Machine-learning estimates, not calculations

{"formula": "rhombohedral LiPb(10-11)/cubic ScB12(110) junction", "xc": "surrogate r²SCAN+rVV10", "work per unit area to separate the interface into two free surfaces [J m-2]": 2.34}
{"formula": "tetragonal SrCu2O2(100)/tetragonal CaWO4(101) junction", "xc": "surrogate r²SCAN+rVV10", "work per unit area to separate the interface into two free surfaces [J m-2]": 0.9}